Estimates, from a fitted model

For each compound: ML-estimated enthalpy of formation from the elements [eV/atom]; ML-estimated heat conductivity [W/(m K)]; ML-estimated melting point [K]; ML-estimated Debye temperature Θ_D [kelvin]; ML-estimated bulk modulus K [GPa]
F19K4PRe2Sr | -2.9 0.76 713 232 26
H2MnO3 | -1.4 3.62 828 526 64
Cd3CrRhTa | -0.09 7.5 1220 230 120
tetragonal FeNi8 (No. 139) | -0.07 105 1670 455 190
tetragonal Cd3Ge (No. 121) | 0.03 32.5 543 171 60
N2H8WO4 | -0.9 1.70 514 297 19
sodium lutetium tetrafluoride (NaLuF4) | -4.0 3.97 1223 344 77
Nd1.15Ga0.85O3 | -3.2 4.49 1994 462 160
Dy2S2Sb | -1.9 11.0 1763 217 62
MnO13Ti6 | -3.2 3.39 1793 634 190
NbAl0.9Cu1.1 | -0.30 16.6 1587 431 160
titanium diphosphide (TiP2) | -0.9 12.7 1630 641 150
LiGa2CuCl9 | -1.4 1.02 520 189 16
tetragonal Cu4Gd3 (No. 139) | -0.23 12.2 1031 202 66
Cu4Ge3Li2O11 | -1.6 4.56 1426 426 79
PtTe3 | -0.27 11.9 1227 202 57
Cs3O8PS2 | -2.1 0.99 918 216 22
monoclinic O4ScTa (No. 13) | -3.5 5.4 2311 500 190
Hg2Tb | -0.53 18.5 1379 185 72
Mn2.81Sn0.19O4 | -2.0 3.53 1687 482 160
Ca0.3Mn2.7O4 | -2.1 3.32 1729 544 180
Ba3MnO6Sr | -2.8 1.23 1927 329 100
Ge6Mn | 0.01 10.1 795 358 80
H0.46Mn0.25V0.75O2 | -2.2 2.47 1328 448 90